Surrogate-model predictions

Q: What does ML-estimated HSE06 give for the I_O-Si_In pair in bixbyite In2O3 (Ia-3)?
A: The binding energy for I_O(+3) + Si_In(+1) → I_O–Si_In(+4) is 0.01 eV.

Task: estimate the estimated HSE06 result for the Ca_Hf-Co_i complex in monoclinic HfO2.
Answer: binding energy (positive if they attract) (Ca_Hf(-2) + Co_i(0) → Ca_Hf–Co_i(-2)) 0.43 eV

Q: What does ML-predicted HSE06 give for germanium substituting for indium paired with a Si_Ga substitution in InGaZnO4 (P2/m) (an ordered alloy)?
A: The binding energy of the neutral pair is -0.28 eV.

Task: estimate the surrogate HSE06 result for the Be_B-Na_B complex in hexagonal BN.
Answer: neutral binding energy 1.75 eV

Task: estimate the estimated HSE06 hybrid DFT result for Be on Ga's site next to interstitial vanadium (V, which isn't a vacancy) in CuAu-I ordered InGaAs2 (P-4m2) (an ordered alloy).
Answer: binding energy of the complex (Be_Ga¹⁻ + vanadium_i³⁺ -> (Be_Ga–vanadium_i)²⁺, positive = bound) 1.15 eV

Task: estimate the estimated HSE06 result for the Ga_Al-Na_Al pair in α-Al2O3 (R-3c).
Answer: binding energy (positive if they attract) (Ga_Al(0) + Na_Al(-2) → Ga_Al–Na_Al(-2)) 0.04 eV

Q: What does ML-HSE06 give for the Sr_La-Zr_La pair in rhombohedral LaAlO3 (R-3c)?
A: The binding energy (attraction positive) for Sr_La(0) + Zr_La(+1) → Sr_La–Zr_La(+1) is 0.23 eV.

Task: estimate the ML-estimated HSE06 result for the nearest-neighbour pair of substitutional W on the Zr site and one Sc atom in place of a host Hf atom in Hf0.5Zr0.5O2 in hafnia's polar orthorhombic form, with Hf and Zr in alternate (001) planes.
Answer: binding energy (positive if they attract) (Sc_Hf(-1) + W_Zr(-3) → Sc_Hf–W_Zr(-4)) -0.27 eV

Q: What does ML-predicted HSE06 give for Nb on Ga's site next to O on N's site in wurtzite GaN (P63mc)?
A: The binding energy, neutral complex from neutral partners is 0.29 eV.

Task: estimate the ML-predicted HSE06 result for the Na-on-Si substitution paired with substitutional P on the Si site at nearest-neighbour distance in zircon (ZrSiO4).
Answer: equilibrium binding energy at mid-gap 1.1 eV

Task: estimate the estimated HSE06 result for the Be_i-N_i pair in hafnon, HfSiO4.
Answer: association energy for Be_i(0) + N_i(-2) → Be_i–N_i(-2) 0.84 eV

Task: estimate the ML-HSE06 result for a single Ge atom replacing Mo immediately neighbouring one P atom in place of a host S atom in molybdenite (MoS2) (P63/mmc).
Answer: fixed-charge binding energy (q = -3) -0.83 eV

Q: What does surrogate HSE06 give for the Al_La-C_O complex in hexagonal La2O3?
A: The binding energy (positive if they attract) (between neutral defects) is 1 eV.

Task: estimate the ML-predicted HSE06 result for F at an interstitial site immediately neighbouring the Ag_Si substitutional defect in Si-I.
Answer: binding energy at E_F = the valence band's top 0.6 eV

Task: estimate the ML-HSE06 result for a complex of a vacancy on the Zr site and the Zr vacancy in monoclinic ZrO2.
Answer: binding energy (attraction positive) for v_Zr(-1) + v_Zr(0) → v_Zr–v_Zr(-1) 1.31 eV

Task: estimate the ML-HSE06 result for Si on C's site next to Sn on C's site in 4H-SiC (P63mc).
Answer: binding energy of the pair in charge state 0 -0.16 eV